In place of calculations or measurements, all entries below give a machine-learned model's estimate of what the named method would yield. Some random noise has been added.

For the Ag(001)/Al2O3(0001) (corundum type) junction incorporating O at 1/3 monolayer coverage (remark: this method failed a lab check: a work of adhesion's change between two substrates), the impurity-modified work of separation at the estimated r2SCAN+rVV10 level of theory is 1.6 J/m^2.
In the estimated r²SCAN description of the Ag(111)/Fe2P-type Pd2Si(11-21) boundary decorated with 7.5e14 N atoms per square centimetre (remark: not checked against measurements), the interfacial work of separation is 0.8 J/m^2.
Using estimated HSE, we find that the interstitial binding energy (relative to the existing neutral cluster and a distant neutral interstitial, positive if bound) for interstitial Na trapped by a vacancy whose nearest neighbours include four Te in Si-I is 1.22 eV.
The estimated r²SCAN functional places the relaxed work of separation for NiAl(110) bonded to N-terminated TaN(11-21) (ε-TaN type) with P at 8.6 atoms per nm² in between (remark: not checked against measurements) at 1.8 J/m^2.
The estimated HSE result for the binding energy (positive if they attract) (between neutral defects) of the Zn_Al-Scᵢ complex in B3 aluminium arsenide is 2.9 eV.
We report the estimated r2SCAN+rVV10 relaxed separation energy per unit area for a film of Ag(111) on C-terminated tungsten carbide-type WC(0001) with F at a coverage of 0.14 ML at the interface (remark: this method has passed no lab check, and failed one on pairs that react) as about 1.76 J/m^2.
The estimated r²SCAN functional places the interfacial segregation energy for the Ga-on-Si substitution at the junction of Ni3Si and SiGe(001) (remark: an idealized interface) at -0.1 eV.
Here the binding energy for the first-neighbour pair formed by an adsorbed Ag atom and Be occupying one Mo site in ML MoS2 (remark: all defects neutral) is given by estimated HSE as 2.0 eV.
The estimated r²SCAN prediction for the energy of segregation (dopant at the optimal interface site minus dopant in the semiconductor) of interstitial Co at the buried interface of PtIn2-covered Ge(001) (remark: an idealized interface) is -1.68 eV.
At the estimated HSE level, the binding energy for neutral defects (> 0 is attractive) for the vacancy–Cl complex (VCa–ClF) in fluorite CaF2 is 1.68 eV.
Going by estimated HSE, the binding energy of the complex (neutral defects, isolated defects minus complex) for a complex of a sulfur interstitial defect and chromium on the silicon site in zinc blende Si₀.₅Ge₀.₅ (an ordered alloy) should be 1.7 eV.
Checked the estimated r²SCAN dopant segregation energy (best interface site relative to the semiconductor interior, negative if the interface is preferred) for the Cu/Si(111) interface with substitutional P (remark: an idealized interface) and got about -0.91 eV.
The estimated HSE binding energy (positive if they attract) (between neutral defects) for an O vacancy complexed with the Zr interstitial in Ga1 In1 O4 Zn1 (P2/m, ordered alloy structure) is 0.34 eV.
As for Mg substituting for Ge at the interface of Zr2Si on Ge(111) (remark: an idealized interface), the interfacial segregation energy (energy at the preferred interface site, taking the semiconductor interior as zero) with estimated r²SCAN comes out at -1.8 eV.
Estimated HSE predicts the binding energy (positive if they attract) (between neutral defects) for substitutional Zn on the Cu site neighboring interstitial Cr in red copper oxide (Pn-3m) to be about 1.3 eV.
